NiBiS2F is associated with an ML-estimated band gap of 0.75 eV.

B3Ba0.05Ca3.95DyO10 is associated with an ML-estimated band gap of 5.97 eV.

Zn5SeO4 is associated with an ML-estimated band gap of 3.05 eV.

SiHgSe is associated with an ML-estimated band gap of 1.37 eV.